Surrogate-model predictions

| Crystal | Functional | Remark | Work of separation [J/m²] |
|---|---|---|---|
| P63/mmc Hf3Al3C5(0001) on Pm-3m Po(100) | surrogate r2SCAN+rVV10 | - | 2.1 |
| Ge(111) [Fd3̄m]/HfZrO₄(101) [P1̄] [baddeleyite (-101)] interface | surrogate r2SCAN+rVV10 | - | 1.3 |
| Ca(001) on NaTaO3(001) (orthorhombic perovskite structure) | surrogate r2SCAN+rVV10 | this method failed a lab check: a work of adhesion's change between two substrates | 1.4 |
| Y₂C(101̄4) [R3̄m]/Ca₃BiN(110) [Pm3̄m] interface | surrogate r2SCAN+rVV10 | this method failed a lab check: work of separation | 0.8 |
| LaRh₂(110) [Fd3̄m]/TaN(101̄1) [P6̄2m] interface | surrogate r2SCAN+rVV10 | - | 3.1 |
| BaAgP(101̄2) [P6₃/mmc]/SrBi₂O₄(100) [C2/m] interface | surrogate r2SCAN+rVV10 | - | 0.6 |
| TbTe(100) [Fm3̄m]/MnO₂(100) [P4₂/mnm] interface | surrogate r2SCAN+rVV10 | this method failed a lab check: work of separation | 2.6 |
| Ni₃C(011̄2) [R3̄c]/InI(010) [Cmcm] interface | surrogate r2SCAN+rVV10 | this method failed a lab check: work of separation | 2.1 |
| CuPd(110) bonded to lithium niobate-type LiTaO₃(101̄0) | surrogate r2SCAN+rVV10 | this method failed a lab check: a work of adhesion's change between two substrates | 1 |
| CoPt(001) [P4/mmm]/CuAlTe₂(001) [I4̄2d] interface | surrogate r2SCAN+rVV10 | this method failed a lab check: work of separation | 2.3 |
| Pnma NiGe(001) on C2 Ni5Ge3(110) | surrogate r2SCAN+rVV10 | - | 3.1 |
| Pnma Co2Si(101) on Cmcm TaB(111) | surrogate r2SCAN+rVV10 | - | 5.5 |
| ZrS(001) [P4/nmm]/LaRh₂(100) [Fd3̄m] interface | surrogate r2SCAN+rVV10 | - | 1.8 |
| I4/mmm In(001) on Pa-3 SrN2O6(100) | surrogate r2SCAN+rVV10 | this method failed a lab check: work of separation | 0.3 |
| SrRuO₃(010) [Pnma]/AuI(001) [P4₂/ncm] interface | surrogate r2SCAN+rVV10 | this method failed a lab check: work of separation | 0.6 |
| FeB(210) [Pnma]/CsPbBr₃(110) [Pm3̄m] interface | surrogate r2SCAN+rVV10 | this method failed a lab check: work of separation | 0.5 |
| ThSe₂(001) [Pnma]/NaLuS₂(0001) [R3̄m] interface | surrogate r2SCAN+rVV10 | - | 0.3 |
| NaInSe₂(112̄0) [R3̄m]/Au₂O₃(110) [Fdd2] interface | surrogate r2SCAN+rVV10 | - | 2.1 |
| P63/mmc Hf(0001) on I41/a SrMoO4(101) | surrogate r2SCAN+rVV10 | this method failed a lab check: work of separation | 1.8 |
| Ag₂F(101̄0) [P3̄m1]/ZnGa₂Te₄(001) [I4̄] interface | surrogate r2SCAN+rVV10 | this method failed a lab check: work of separation | 1.3 |
| IrGe(011) [Pnma]/SmRh(100) [Pm3̄m] interface | surrogate r2SCAN+rVV10 | - | 3.5 |
| ZrSi₂(001) [Cmcm]/W₂B(101) [I4/mcm] interface | surrogate r2SCAN+rVV10 | - | 4.1 |
| P3121 Te(10-10) on F-43m ZnTe(100) | surrogate r2SCAN+rVV10 | - | 0.3 |
| B₆As(101̄1) [R3̄m]/CaCl₂(010) [Pnnm] interface | surrogate r2SCAN+rVV10 | - | 0.8 |